# Properties predicted by machine learning for known or invented materials (not simulated directly)

Calculations on Rb4P2S6 in P212121 with ML-r²SCAN+rVV10 yield a predicted smallest direct band-gap energy E_g,dir of 3.2 eV. Calculations on Rb4La3AcSe8 (rubidium lanthanum actinium selenide) in R-3m, No. 166 with ML-r²SCAN+rVV10 shifted to the HSE06 gap yield a RI (long-wavelength limit) of 2.2.